Surrogate-model predictions

{"formula": "P-3m1 PtTe2(0001) on P6/mmm TaB2(10-12)", "xc": "surrogate r2SCAN+rVV10", "work of separation per unit area [J/m2]": 1.58}
{"formula": "P63/mmc Be(0001) on R-3m CuInO2(01-12)", "xc": "surrogate r2SCAN+rVV10", "remark": "this method failed a lab check: work of separation", "work of separation per unit area [J/m2]": 1.68}
{"formula": "Pm-3m TmIn3(100) on Fm-3m NaBr(110)", "xc": "surrogate r2SCAN+rVV10", "remark": "this method failed a lab check: work of separation", "work of separation per unit area [J/m2]": 0.52}
{"formula": "Pm-3m YAg(100) on Fm-3m ScB12(110)", "xc": "surrogate r2SCAN+rVV10", "work of separation per unit area [J/m2]": 4.3}
{"formula": "P21 Te2O5(100) on F-43m SiC(110)", "xc": "surrogate r2SCAN+rVV10", "work of separation per unit area [J/m2]": 2.23}
{"formula": "Pmmn Cu3Al(001) on Pna21 CdP2(100)", "xc": "surrogate r2SCAN+rVV10", "remark": "this method failed a lab check: work of separation", "work of separation per unit area [J/m2]": 1.28}
{"formula": "I4/mcm Ta2Ni(110) on Pnnm FeP2(001)", "xc": "surrogate r2SCAN+rVV10", "remark": "this method failed a lab check: work of separation", "work of separation per unit area [J/m2]": 5}
{"formula": "Fm-3m SrS(100) on P-4m2 CdZnTe2(100) [zincblende (110)]", "xc": "surrogate r2SCAN+rVV10", "work of separation per unit area [J/m2]": 0.49}
{"formula": "Pm-3m Ti3AlN(110) on I41md TaP(001)", "xc": "surrogate r2SCAN+rVV10", "work of separation per unit area [J/m2]": 4.96}
{"formula": "I-42d CuPN2(100) on R-3m Bi2Te2Se(0001)", "xc": "surrogate r2SCAN+rVV10", "work of separation per unit area [J/m2]": 0.58}
{"formula": "Fd-3m LiGa(111) on Fm-3m VH2(111)", "xc": "surrogate r2SCAN+rVV10", "work of separation per unit area [J/m2]": 1.1}
{"formula": "Fe(110) bonded to MgAl2O4(001) (spinel type)", "xc": "surrogate r2SCAN+rVV10", "remark": "this method failed a lab check: a work of adhesion's change between two substrates", "interface separation energy [J/m2]": 1.08}
{"formula": "Pm-3m NdZn(111) on P-421m BaTe3(100)", "xc": "surrogate r2SCAN+rVV10", "remark": "this method failed a lab check: work of separation", "work of separation per unit area [J/m2]": 2.18}
{"formula": "Pm-3n W(100) on R-3 Mo3Te4(10-11)", "xc": "surrogate r2SCAN+rVV10", "work of separation per unit area [J/m2]": 2.65}
{"formula": "P-3m1 Ag2F(01-11) on P4/mmm CoPt(001)", "xc": "surrogate r2SCAN+rVV10", "work of separation per unit area [J/m2]": 1.97}
{"formula": "Pm-3m SrHg(100) on Fm-3m Pd(111)", "xc": "surrogate r2SCAN+rVV10", "work of separation per unit area [J/m2]": 3.02}